Surrogate-model predictions

At the ML-estimated r2SCAN level, interstitial As atoms carrying total charge +3 in HfO2 (polar orthorhombic) shows an energy barrier for diffusion (excluding formation) of 2.15 eV.